Estimates only: a machine-learned model predicted what each named method would give, and no value below is a calculation or measurement. Some random noise has been added.

Modelling interstitial Ru and an extra Li atom between lattice sites on neighbouring sites in Ge (Fd-3m) with ML-HSE06, one finds that the pair binding energy (energy of the isolated neutral defects minus that of the neutral pair) is 1.0 eV.
For an interstitial S atom at the interface of TaRh3 on Si(110) (remark: an idealized interface), the segregation energy (energy change on moving the dopant from inside the semiconductor to its most stable interface site) expected from ML-r2SCAN is -1.3 eV.
The table lists the ML-HSE06 neutral complex binding energy for interstitial Pd immediately neighbouring Mo substituting for Zn in ZnTe as about 1.37 eV.
For the trapping energy (energy released when the neutral cluster binds one more neutral interstitial) of the Na interstitial trapped by a complex of one vacancy and two B on adjoining lattice sites in germanium, ML-HSE06 yields 2.9 eV.
If you need the relaxed adhesion energy (work per area to split the interface, minimized over which surface keeps the impurity) for Os(0001) on Ni2Si(210) (Co2Si structure) with 1.0e15 H atoms per square centimetre where the two meet (remark: this method has passed no lab check, and failed one on pairs that react), ML-r2SCAN+rVV10 gives 2.9 J/m2.
